Approximate values from a learned model for real and hypothetical materials.

ML-r2SCAN+rVV10 run on AgCuSb2S4(10-1) surface in C2/c finished: surface energy per unit area = 0.39 J/m^2